# Estimates from a network trained on simulations for materials that may not exist (not simulated directly)

formula & space group & method & electron effective mass m* [m₀] \\
\hline
Zn2SiO4 & Pnma & ML-r2SCAN meta-GGA & 0.39 \\